Estimated by a model fitted to DFT

Within estimated hybrid DFT (HSE06), the complex formed by the N interstitial and the Fe interstitial in ordered Hf0.5Zr0.5O2 (space group Pc) (modeled as an ordered alloy) (remark: shallow levels aren't counted) is found to have a transition level above valence band (+2/+1) of 2.25 eV.
Within ML-hybrid DFT (HSE06), the complex formed by the H interstitial and S substituting for O in C-type yttrium(III) oxide (remark: shallow levels aren't counted) is found to have a transition level above valence band (+3/+1) of 1.41 eV.
The complex formed by a missing Zn atom and Cd substituting for Ga in IGZO (space group P2/m) (modeled as an ordered alloy) was studied in surrogate hybrid DFT (HSE06) (remark: shallow levels aren't counted), where its transition level above valence band (-2/-3) equals 1.68 eV.
Within ML-predicted hybrid DFT (HSE06), P on O's site next to P on O's site in alpha-quartz SiO2 (space group P3221) (remark: shallow levels aren't counted) is found to have a transition level above valence band (-1/-2) of 5.74 eV.
The complex formed by vanadium substituting for Si and In substituting for C in 4H-silicon carbide was studied in ML-predicted hybrid DFT (HSE06) (remark: shallow levels aren't counted), where its transition level above valence band (-1/-2) equals 2.9 eV.
Within ML-predicted hybrid DFT (HSE06), Mo on Hf's site next to Sc on Hf's site in HfO2 (space group Pca21) (remark: shallow levels aren't counted) is found to have a transition level above valence band (+2/+1) of 0.4 eV.
Within ML-estimated hybrid DFT (HSE06), the complex formed by the Na interstitial and the Cr interstitial in zinc-blende gallium(III) phosphide (space group F-43m) (remark: shallow levels aren't counted) is found to have a transition level above valence band (+2/+1) of 0.94 eV.
Within surrogate hybrid DFT (HSE06), the complex formed by W substituting for In and a P antisite on the In site in cubic indium(III) phosphide (space group F-43m) (remark: shallow levels aren't counted) is found to have a transition level above valence band (+3/+2) of 0.48 eV.
The complex formed by the N interstitial and Nb substituting for Sn in rutile stannic oxide (space group P4_2/mnm) was studied in ML-estimated hybrid DFT (HSE06) (remark: shallow levels aren't counted), where its transition level above valence band (+4/+3) equals 0.39 eV.